Properties predicted by machine learning (not simulated directly):

Calculations on La8SiBi4N3 (#123) with ML-r²SCAN+rVV10 yield a CIELAB lightness L* of 67.8.